Estimates from a network trained on simulations for possibly hypothetical materials (not first-principles results):

We ran ML-r²SCAN on Hf₂Rh₅Si (Pbam) and found that its E_f is -1.0 eV/atom.

When Ca8Ga2Pd7O18 (P-62c) is calculated with ML-GW (G₀W₀@r2SCAN), the predicted E_gap is 2.3 eV.